Estimated by a model fitted to DFT

ML-HSE06 run on diamond cubic Si in Fd-3m, O replacing a Si atom next to interstitial Fe finished: pair binding energy (O_Si(0) + Fe_i(0) → O_Si–Fe_i(0)) = 1.6 eV
ML-estimated HSE06 run on InGaZnO4 in P2/m, vacancy left by a missing O atom immediately neighbouring the Sc-on-In substitution, an ordered alloy finished: binding energy (positive if they attract) (Sc_In(0) + v_O(0) → Sc_In–v_O(0)) = -0.22 eV
ML-predicted HSE06 run on zinc-blende SiGe in F-43m, Sc on Si's site next to interstitial Cr, an ordered alloy finished: binding energy (Fermi level at the valence band's top) = 0.99 eV
ML-predicted HSE06 run on monoclinic HfO2 in P21/c, F substituting for O in the first coordination shell of the Si-on-O substitution finished: binding energy, neutral complex from neutral partners = 2.76 eV
ML-estimated HSE06 run on α-GaN, interstitial Li next to interstitial Li finished: energy released by the reaction Li_i(+1) + Li_i(+1) → Li_i–Li_i(+2) = -0.29 eV
ML-predicted HSE06 run on 4H-SiC, Sc at a site normally held by Si in the first coordination shell of O at an interstitial site finished: binding energy (positive if they attract) (Sc_Si(0) + O_i(+1) → Sc_Si–O_i(+1)) = 1.5 eV
estimated HSE06 run on monoclinic ZrO2 in P21/c, complex of nitrogen at an oxygen site and selenium replacing an oxygen atom finished: binding energy associated with N_O(+5) + Se_O(+2) → N_O–Se_O(+7) = -0.05 eV
ML-estimated HSE06 run on zinc-blende InP, nearest-neighbour configuration of the In vacancy and the B_In substitutional defect finished: binding energy (positive if they attract) (B_In(0) + v_In(-2) → B_In–v_In(-2)) = 0.15 eV
ML-estimated HSE06 run on HfZrO4 in Pc, W on the Zr sublattice with substitutional Y on the Hf site as its nearest neighbour, an ordered alloy finished: binding energy of the pair in charge state 0 = 0.33 eV
ML-estimated HSE06 run on zinc-blende AlAs, one P atom in place of a host Al atom in the first coordination shell of substitutional Ta on the Al site finished: fixed-charge binding energy (q = +3) = -0.53 eV
estimated HSE06 run on wurtzite AlN, Fe_Al-Ti_Al pair finished: binding energy (attraction positive) for Fe_Al(-1) + Ti_Al(-1) → Fe_Al–Ti_Al(-2) = -0.17 eV
ML-estimated HSE06 run on alpha-quartz SiO2, vacant Si site directly beside Sn on the Si sublattice finished: binding energy (positive if they attract) (Fermi level at the valence band's top) = 2.55 eV
surrogate HSE06 run on 2H-WS2, Mo occupying one W site next to P on the W sublattice finished: binding energy evaluated at mid-gap = -0.11 eV
surrogate HSE06 run on bixbyite In2O3 in Ia-3, substitutional S on the O sublattice paired with Sr on the In site finished: binding energy (positive if they attract) (S_O(0) + Sr_In(-1) → S_O–Sr_In(-1)) = 0.02 eV
ML-predicted HSE06 run on hexagonal La2O3 in P-3m1, single As atom replacing La adjacent to a single As atom replacing La finished: binding energy associated with As_La(-4) + As_La(-4) → As_La–As_La(-8) = -0.99 eV
ML-predicted HSE06 run on β-Si3N4 in P63/m, complex of substitutional Hf on the Si site and Zn substituting for Si at nearest-neighbour separation finished: binding energy associated with Hf_Si(-1) + Zn_Si(-2) → Hf_Si–Zn_Si(-3) = -0.85 eV
estimated HSE06 run on cubic GaAs, P-on-As substitution paired with a single Ga vacancy at nearest-neighbour distance finished: fixed-charge binding energy for P_As(0) + v_Ga(-2) → P_As–v_Ga(-2) = 0.26 eV
ML-predicted HSE06 run on corundum (Al2O3), nearest-neighbor pair of sulfur in place of one oxygen atom and lutetium at an aluminum site finished: energy lowering upon pairing, Lu_Al(0) + S_O(+4) → Lu_Al–S_O(+4) = 1.1 eV
ML-HSE06 run on β-Ga2O3, La on Ga's site next to Mn on Ga's site finished: charge-conserving binding energy for La_Ga(0) + Mn_Ga(-1) → La_Ga–Mn_Ga(-1) = 0.05 eV
surrogate HSE06 run on In0.5Ga0.5As, with In and Ga in alternate (001) planes (the real alloy is mostly random), Mo on Ga's site next to Re on Ga's site finished: charge-neutral pair binding energy = 0.22 eV
ML-HSE06 run on bixbyite Y2O3, Ge on Y's site next to interstitial Fe finished: charge-conserving binding energy for Ge_Y(+1) + Fe_i(+2) → Ge_Y–Fe_i(+3) = 0.36 eV
ML-HSE06 run on germanium, Ba on Ge's site next to Se on Ge's site finished: complex binding energy, Ba_Ge(-1) + Se_Ge(+2) → Ba_Ge–Se_Ge(+1) = 1.75 eV
ML-HSE06 run on rock-salt MgO, Sn substituting for Mg immediately neighbouring the Fe_i defect finished: binding energy (attraction positive) for Sn_Mg(+2) + Fe_i(+1) → Sn_Mg–Fe_i(+3) = -0.92 eV
ML-HSE06 run on alpha-quartz GeO2, 1NN complex of a single F atom replacing O with a single S atom replacing O finished: binding energy (positive if they attract) (Fermi level at the conduction band's bottom) = 0.7 eV
estimated HSE06 run on diamond (C), extra, interstitial Li atom beside Bi replacing a C atom finished: E_B (neutral) = 3.59 eV
ML-predicted HSE06 run on wurtzite ZnO in P63mc, Ti on Zn's site next to interstitial Cu finished: pair binding energy at total charge +1 = -0.13 eV
ML-HSE06 run on ZrSiO4 in I41/amd, In on Si's site next to interstitial H finished: binding energy of the -2 complex = -0.03 eV
surrogate HSE06 run on rutile TiO2, N on O's site next to Te on O's site finished: binding energy associated with N_O(+5) + Te_O(+2) → N_O–Te_O(+7) = 0.57 eV
ML-HSE06 run on rhombohedral LaAlO3 in R-3c, substitutional Ge on the La site immediately neighbouring a single Br atom replacing O finished: complex binding energy with E_F at the conduction band's bottom = 1.3 eV